Estimates, from a fitted model

For each compound: ML-estimated low-frequency dielectric constant; ML-estimated bulk modulus B [GPa]
Mg0.994Al0.003Cr4.2O1.801 is 14.9 161
Ba2NiGe2O7 is 9.0 89
NiZrTa2O8 (P2/c) is 23.1 191
Cd3Cr2O9 is 9.1 64
S0.8O0.2 is 5.3 9.3
LiBrO3 is 6.6 30.4
Rb2PbW2O8 is 15.7 38.4
Ba2Cd(OH)6 (P2_1/c, No. 14) is 12.6 37.9
K6Sr5P4O18 is 9.9 59
Ba2Si2NiO7 is 8.8 96
Pb0.96Mg0.04TiO3 is 105 75
SnH4Te2O10 is 9.9 60
CuH4IrHg4N2O4 is 10.4 46.5
Fe3.4Mn0.6ZnCuO8 is 15.1 166
KV2O5 is 9.3 38.4
LuMn2O6Ta is 20.8 155
SnTe0.03Se0.97 is 42.0 33.5
Y2Ti2SiO9 is 22.0 163
HoTiNbO6 is 25.6 158
MgSr3O4 is 13.3 102
Sr3ZnAs2O9 is 12.6 95
CeGaO3 is 23.8 175
Ca2NiGe2O7 is 13.1 98
Cs2.95Rb0.05Bi2Br9 (P-3m1, No. 164) is 12.0 12.0
B2NiSe4 is 10.8 53
Tb0.2Ce1.8O3 is 19.7 120
MgSnAs2 is 12.1 54
CoTeRuO6 is 13.9 182
NdGaBi8I4O13 is 30.1 51
NiSc2S4 is 15.7 77
Li2.496Na0.624AsO4 is 6.8 57
I4Os is 7.2 14.8